A fitted model's guesses for real and hypothetical materials (not simulated directly)

ScNi2 on GaN(0001); ML-DFT (r2SCAN); energy per unit interface area: 0.29 J/m^2
RhAs/O-terminated diamond(001) Schottky junction; ML-DFT (r2SCAN); energy per unit interface area: -0.78 J/m^2
VNi3/ZnO(0001) Schottky junction; ML-DFT (r2SCAN); energy per unit interface area: 0.86 J/m^2
La3Sn7/diamond(001) Schottky junction; ML-DFT (r2SCAN); energy per unit interface area: 4.09 J/m^2
MoB/ZnO(0001) Schottky junction; ML-DFT (r2SCAN); energy per unit interface area: 1.43 J/m^2
TiAl3/ZnTe(001) Schottky junction; ML-DFT (r2SCAN); energy per unit interface area: 1.04 J/m^2
VNi2Ga/Ge(110) Schottky junction; ML-DFT (r2SCAN); energy per unit interface area: 0.59 J/m^2
PdZn/InAs(001) Schottky junction; ML-DFT (r2SCAN); energy per unit interface area: 0.90 J/m^2
Nb4N5/InP(001) Schottky junction; ML-DFT (r2SCAN); energy per unit interface area: 1.48 J/m^2
TaCr2/InGaP2(001) Schottky junction; ML-DFT (r2SCAN); energy per unit interface area: 0.49 J/m^2
TiAl/Ga2AsSb(001) Schottky junction; ML-DFT (r2SCAN); energy per unit interface area: 0.47 J/m^2
Fe3Si/AlN(000-1) Schottky junction; ML-DFT (r2SCAN); energy per unit interface area: 2.97 J/m^2